These calculated values have been blurred a little, so none is exact.

Modelling the vacancy–Ti complex (Va_O–Ti_In) in c-indium oxide with approximate DFT-r2SCAN, one finds that the energy of the lowest-lying structure found with net charge +3 and pair distance 4.3 Å, referenced to the closest pair is 0.3 eV.
Using approximate DFT-r2SCAN, we find that the E_seg,min for F-doped Pt at 600 K is about -0.95 eV.
Next is the Ti–La complex (Ti_Hf–La_Hf) in monoclinic HZO (Pc, ordered alloy), where approximate PBE0 puts the association energy for (La_Hf-Ti_Hf)′′′ from La_Hf′ + Ti_Hf′′ (positive means attraction) at 0.11 eV.
Question: For the interface between the Si0.5Ge0.5 film and the Si(111) substrate (remark: the alloy is an ordered stand-in), what is the valence band discontinuity ΔEv (positive if higher in Si0.5Ge0.5) in approximate DFT-HSE06? Answer: about 0.4 eV.
